A fitted model's guesses for known or invented materials.

When TeGeO4 (P3c1) is calculated with ML-r²SCAN+U, the predicted energy gap is 2.99 eV.
When Y2NF3(1 0 2) (P42/mcm) is calculated with ML-r²SCAN, the E_surf is 0.84 J m⁻².
When ZrWSb2N6(1 0 0) (Amm2) is calculated with ML-r²SCAN, the E_surf is 0.65 J m⁻².
When crystalline W3Tc on amorphous ZrO2 is calculated with ML-r²SCAN (remark: a learned potential made the glass), the work of separation W_sep without relaxation is 2.93 J m⁻².
We ran ML-r²SCAN+rVV10 on a dilute Si impurity in Al (P63/mmc) and found that its enthalpy of solution from the pure element is 0.68 eV.
We ran ML-r²SCAN with HSE06 band edges on CaSi2 on diamond(001) (remark: this method failed a lab check) and found that its Schottky barrier to the conduction band is 4.42 eV.
When Cd(0001) on BaWO4(101) (scheelite structure) is calculated with ML-r²SCAN+rVV10 (remark: this method failed a lab check), the work of separation W_sep is 0.41 J m⁻².
When PtTe on AlGaSb2(001) is calculated with ML-r²SCAN with HSE06 band edges (remark: this method failed a lab check), the Schottky barrier to the conduction band is 0.64 eV.